According to ML-r²SCAN and r²SCAN+rVV10, O18TeTl6W2 (space group P3) has a static dielectric constant of 22.9.

At the ML-r²SCANh level, AuGaSiO5 (space group P-1) shows a static dielectric constant of 8.0.

At the ML-r²SCAN and r²SCAN+rVV10 level, Na2P2Si (space group Ibam) shows a static dielectric constant of 11.9.

At the ML-r²SCAN level, Fr2ZnGe (space group Cmcm) shows a static dielectric constant of 16.4.

At the ML-r²SCAN level, MgCd3SiAs8 (space group P1) shows a static dielectric constant of 13.9.

According to ML-r²SCAN and HSE06, Zn4Te2SeS (space group I-42m) has a static dielectric constant of 9.6.

According to ML-r²SCAN, Ag2Se3Si (space group Cm) has a static dielectric constant of 10.7.

At the ML-r²SCAN and r²SCAN+rVV10 level, Sr3PtSe4 (space group I41/a) shows a static dielectric constant of 14.8.

According to ML-r²SCAN+rVV10 and HSE06, BeAl2Se4 (space group Pmn21) has a static dielectric constant of 8.0.

According to ML-r²SCANh, AlO6Sb3 (space group Cmc2_1) has a static dielectric constant of 16.6.

At the ML-r²SCAN and HSE06 level, O7Tc2Y2 (space group C2/m) shows a static dielectric constant of 17.6.

At the ML-r²SCAN and r²SCAN+rVV10 level, C4H12BKO12Ca (space group P1) shows a static dielectric constant of 4.95.